Machine-learning estimates, not calculations

According to surrogate HSE06, an oxygen-site vacancy neighboring hafnium-site lutetium in ordered Hf₀.₅Zr₀.₅O₂ (space group Pc) (an ordered alloy) has a pair binding energy (energy released on pairing) for Lu_Hf′ + V_O′′ -> (Lu_Hf–V_O)′′′ of -0.21 eV.

According to ML-estimated r2SCAN, Se migration by the vacancy mechanism in Y2O3 (space group Ia-3) (bixbyite, on O's site, paired with a vacancy of O, charge 0) has a migration barrier of 2.89 eV.